ML-r2SCAN+D3 predicts that amorphous Sb11As11S68Te10 (remark: a learned potential made the glass) has an energy of formation (E_form) of -0.01 eV atom⁻¹.

ML-r2SCAN gives amorphous Sr56La30In14 oxide (remark: a learned potential made the glass) an energy of formation (E_form) of -2.79 eV atom⁻¹.

ML-r2SCAN gives amorphous Y62Al24Ti9Si5 oxide (remark: a learned potential made the glass) an energy of formation (E_form) of -3.47 eV atom⁻¹.

ML-r2SCAN+D3 predicts that S-Si-Sb-Ga glass (21 at.% Si, 10 at.% Sb and 7 at.% Ga, balance S) (remark: a learned potential made the glass) has an energy of formation (E_form) of -0.52 eV atom⁻¹.

ML-r2SCAN+D3 predicts that amorphous Sb13Ge6Te58S23 (remark: a learned potential made the glass) has an energy of formation (E_form) of -0.02 eV atom⁻¹.

ML-r2SCAN+D3 predicts that Se-Si-Sb glass (26 at.% Si and 3 at.% Sb, balance Se) (remark: a learned potential made the glass) has an energy of formation (E_form) of -0.32 eV atom⁻¹.

ML-r2SCAN+D3 predicts that Se-Ge-As-Ga glass (25 at.% Ge, 21 at.% As and 11 at.% Ga, balance Se) (remark: a learned potential made the glass) has an energy of formation (E_form) of -0.19 eV atom⁻¹.

ML-r2SCAN+D3 gives amorphous Ge15Ga21Al4Te60 (remark: a learned potential made the glass) an energy of formation (E_form) of -0.15 eV atom⁻¹.